Output of a DFT surrogate for real and hypothetical materials

ML-r²SCAN+rVV10 and r²SCAN run on SnGa3Ag3Se8 (P-4, No. 81) finished: elastic constant (C13) = 38 GPa
ML-DFT (r2SCAN) run on W4B3 (C2/m, No. 12) finished: elastic constant (C13) = 230 GPa
ML-DFT (r2SCAN) run on NbLa2O5 (Pnma, No. 62) finished: elastic constant (C13) = 87 GPa
ML-DFT (r2SCAN) run on Y13Mg2 (C2/m) finished: elastic constant (C13) = 21 GPa
ML-DFT (r2SCAN) run on Au2In2Al9Sc17C7 (R-3m, No. 166) finished: elastic constant (C13) = 49 GPa
ML-DFT (r2SCAN) run on Ni3Li4Se (R32, No. 155) finished: elastic constant (C13) = 32 GPa
ML-DFT (r2SCAN) run on BiHg5La2 (Cmcm, No. 63) finished: elastic constant (C13) = 45 GPa
ML-DFT (r2SCAN) run on RuPdB (R-3m) finished: elastic constant (C13) = 166 GPa
ML-DFT (r2SCAN) run on ZrNb2Si5Ir (Pnma, No. 62) finished: elastic constant (C13) = 108 GPa
ML-r²SCAN+U run on Cr2V2O7 (C2/m) finished: elastic constant (C13) = 123 GPa
ML-DFT (r2SCAN) run on Ni20Zn3Hf15Sb2 (P6_3/mmc, No. 194) finished: elastic constant (C13) = 110 GPa
ML-DFT (r2SCAN) run on Ga2NiLa3 (Pnma, No. 62) finished: elastic constant (C13) = 36 GPa